Surrogate-model predictions for real and hypothetical materials (not first-principles results).

ML-HSE06 hybrid DFT run on CaCuLi3Te3 [I-4m2] finished: electronic dielectric constant = 6.10
ML-r2SCAN+D3 run on amorphous Ge27As6Te30S37 (remark: a learned potential made the glass) finished: energy of formation = -0.10 eV atom⁻¹